{"formula": "ZrOs on Ge(001)", "xc": "ML-r2SCAN", "interface energy [J/m²]": 0.74}
{"formula": "V₃Pd/GaAs(001) interface", "xc": "ML-r2SCAN", "interface energy [J/m²]": 0.61}
{"formula": "YGa₂/BP(001) interface", "xc": "ML-r2SCAN", "interface energy [J/m²]": 0.81}
{"formula": "Nb3Pt on ZnTe(110)", "xc": "ML-r2SCAN", "interface energy [J/m²]": 1.08}
{"formula": "Hf₂Pd/Si(001) interface", "xc": "ML-r2SCAN", "interface energy [J/m²]": 0.20}
{"formula": "GdB2 on GaAs(001)", "xc": "ML-r2SCAN", "interface energy [J/m²]": -0.13}
{"formula": "Re/InAlP₂(110) interface", "xc": "ML-r2SCAN", "interface energy [J/m²]": 1.27}
{"formula": "TaPt₂/BeTe(001) interface", "xc": "ML-r2SCAN", "interface energy [J/m²]": 1.30}
{"formula": "LaOs2 on ZnSe(001)", "xc": "ML-r2SCAN", "interface energy [J/m²]": -1.46}
{"formula": "Sb on InAlP2(110)", "xc": "ML-r2SCAN", "interface energy [J/m²]": 0.61}
{"formula": "TaB2 on InGaAs2(001)", "xc": "ML-r2SCAN", "interface energy [J/m²]": 1.31}
{"formula": "ZrNi₂Ga/H-terminated diamond(111) interface", "xc": "ML-r2SCAN", "interface energy [J/m²]": 0.29}
{"formula": "IrO₂/InP(110) interface", "xc": "ML-r2SCAN", "interface energy [J/m²]": -2.68}
{"formula": "Pt3Pb on c-BN(001)", "xc": "ML-r2SCAN", "interface energy [J/m²]": 4.24}
{"formula": "HfRh/GaP(110) interface", "xc": "ML-r2SCAN", "interface energy [J/m²]": 0.33}
{"formula": "HfNi2Si2 on AlGaN2(000-1)", "xc": "ML-r2SCAN", "interface energy [J/m²]": 0.34}